Estimates from a network trained on simulations (not calculations).

With ML-DFT-r2SCAN, we obtain for AgFe7Y3Sr [P3m1] a reflectance at 633 nm of 54 %.
Calculations on Rh4Ge3Te [Pm] with ML-DFT-r2SCAN yield a reflectance at 633 nm of 51 %.
Calculations on ZrPd14Mg [P4/mmm] with ML-DFT-r2SCAN yield a reflectance at 633 nm of 65 %.
With ML-DFT-r2SCAN, we obtain for Y2Pd6PtP [C2/m] a reflectance at 633 nm of 54 %.
Calculations on Ag5LaSr4 [P4/mmm] with ML-DFT-r2SCAN yield a reflectance at 633 nm of 41 %.
With ML-DFT-r2SCAN, we obtain for Pb3Rh2Ru6Cd3Li6 [I4/mmm] a reflectance at 633 nm of 58 %.
Calculations on SnPd2W2 [R-3m] with ML-DFT-r2SCAN yield a reflectance at 633 nm of 55 %.
Calculations on Ni3In4 [R-3m] with ML-DFT-r2SCAN yield a reflectance at 633 nm of 54 %.
Calculations on AlZr6 [P4/mmm] with ML-DFT-r2SCAN yield a reflectance at 633 nm of 60 %.
Calculations on Ti3Nb2Au [P4/mmm] with ML-DFT-r2SCAN yield a reflectance at 633 nm of 62 %.
With ML-r2SCAN+U, we obtain for MoNb3Sr4O12 [Im-3m] a reflectance at 633 nm of 17 %.
With ML-DFT-r2SCAN, we obtain for Pt2ScY2 [P4/mbm] a reflectance at 633 nm of 58 %.
Calculations on Pd16IrNi4Nb3 [Cm] with ML-DFT-r2SCAN yield a reflectance at 633 nm of 64 %.
Calculations on Pd7Ru [Fm-3m] with ML-DFT-r2SCAN yield a reflectance at 633 nm of 76 %.
Calculations on Al8CP3Se4 [R-3m] with ML-DFT-r2SCAN yield a reflectance at 633 nm of 21 %.
With ML-DFT-r2SCAN, we obtain for YMn4Rh5 [P4/mmm] a reflectance at 633 nm of 55 %.